# Learned estimates of DFT results for known or invented materials (not first-principles results)

Calculations on amorphous Si21Se79 with ML-HSE06 (remark: a learned potential made the glass) yield an estimated energy gap excluding band tails of 2.61 eV. With ML-r²SCAN, we obtain for Sn16.5Mg12.3Ga5.4Hf4.2O61.7 glass (remark: a learned potential made the glass) a static relative permittivity of 13.8. Calculations on hafnium-carbon-nitrogen glass (41 at.% Hf, 48 at.% C and 11 at.% N, 2.423 g/cm3) with ML-r²SCAN+rVV10 (remark: a learned potential made the glass) yield an elastic modulus (E) of 215 GPa. With ML-r²SCAN, quasi-harmonic to first order, we obtain for ScCo2Sb (space group Fm-3m) a mean linear thermal expansion coefficient at room temperature from r2SCAN of 11.3 ×10⁻⁶ K⁻¹. Calculations on Sc5Ta3Nb2Ir5 (space group Pnma) with ML-r²SCAN yield an estimated band gap of 0.00 eV. With ML-r²SCAN, we obtain for a neutral missing Fe atom in CaFe2Ga (space group P63/mmc) (μ_Fe at the Fe-rich limit) an E_form of 0.93 eV. Calculations on a neutral missing Y atom in tetragonal yttrium pyrogermanate (μ_Y at the Y-rich limit) with ML-r²SCAN yield an E_form of 15.45 eV. With ML-r²SCAN, we obtain for the a-Al2O3–crystalline Ti3HfC4 interface (remark: a learned potential made the glass) an unrelaxed W_sep of 1.43 J/m². With ML-r²SCAN+rVV10 with HSE06 band edges, we obtain for the LaPd3(111)/hexagonal Si3N4(10-10) interface (remark: this method failed a lab check) an n-type Schottky barrier of 3.91 eV. Calculations on Fr2RbZrOF5 (space group I4mm) with ML-r²SCAN yield an estimated band gap of 5.21 eV. With ML-r²SCAN, we obtain for a neutral S vacancy in Zn3BeS4 (space group R3m) (S-rich) an E_form of 3.39 eV. Calculations on ZrRuZn2 (space group Pmmn) with ML-LDA yield an estimated band gap of 0.00 eV. With ML-r²SCAN, we obtain for the (11-20) surface of ZnSiPdRuPt6 (space group P3m1) an E_vac − EF of 5.19 eV. Calculations on largely disordered Ca3Mo on amorphous ZrO2 with ML-r²SCAN (remark: a learned potential made the glass; this method failed a lab check) yield a metal gate effective work function of 3.48 eV. With ML-HSE06, we obtain for a native O interstitial in Zn2CuMo6O21 (space group Cc) (remark: further charges may be stable) a trap level Et − Ev (+1/0) of 1.34 eV. With ML-r²SCAN+rVV10 with HSE06 band edges, we obtain for KCl(100)/MgO(100) an Ev(KCl) - Ev(MgO) of -1.26 eV. Calculations on Ni3P(110) grown on Mo2B(211) with ML-r²SCAN+rVV10 (remark: this method failed a lab check) yield a work of separation of 3.97 J/m². With ML-r²SCAN, we obtain for the (312) surface plane of Mn2Rh9Zn (space group P4/mmm) an E_surf of 2.20 J/m². Calculations on Hf2MoAl3 (space group P63/mmc) with ML-r²SCAN yield an estimated band gap of 0.00 eV. Calculations on Co7Fe6 (space group I4/mmm) with ML-PBEsol yield a shear elastic modulus of 108 GPa. Calculations on the InP/Cd0.9375Mg0.0625S0.3125Se0.5625Te0.125 interface, pseudomorphic on Zn0.25Cd0.75Se(001) with ML-HSE06 + spin-orbit coupling (remark: this method failed a lab check) yield an Ev(InP) - Ev(Cd0.9375Mg0.0625S0.3125Se0.5625Te0.125) of 0.31 eV. Calculations on Al24.4La15.6O60 glass with an ML model of a learned potential yield a density of 4.46 g/cc. With ML-r²SCAN+rVV10, we obtain for AcAs (space group Fm-3m) an average linear thermal expansivity at room temperature of 9.5 ×10⁻⁶ K⁻¹. With ML-r²SCAN+rVV10, we obtain for In(001) grown on Lu2O3(110) (remark: this method failed a lab check) a work of separation of 0.82 J/m². With ML-r²SCAN+D3, we obtain for gallium-arsenic-selenium glass (9 at.% Ga, 10 at.% As and 81 at.% Se) (remark: a learned potential made the glass) an energy of formation of -0.07 eV per atom. With ML-r²SCAN+rVV10, we obtain for Ba3Na10La3Sb4Te9Au5 (space group Pnma) a shear elastic modulus of 21.4 GPa. With ML-r²SCAN, we obtain for La3BiO6 (space group Cmcm) a low-frequency dielectric constant of 19.0. Calculations on Fd-3m ZrW2(100) on P63/mmc Mg(10-10), fit 4 with ML-r²SCAN+rVV10 (remark: this method failed a lab check) yield a work of separation of 3.12 J/m². Calculations on Sr23MgNb4O32 (space group Cm) with ML-rev-vdW-DF2 yield an estimated band gap of 0.08 eV. With ML-r²SCAN+rVV10, we obtain for the (100) surface of CoPTe (space group P213) (from the bulk band edges) an E_vac − E_VBM of 5.13 eV. With ML-r²SCAN+rVV10, we obtain for Hf2TiSe6 (space group C2/m) (remark: without LO-TO splitting) a maximum zone-center phonon frequency (no LO-TO splitting) of 259 1/cm. Calculations on MgIn4Si4Pb3 (space group R3) with ML-r²SCAN yield an average linear thermal expansivity at room temperature of 12.5 ×10⁻⁶ K⁻¹.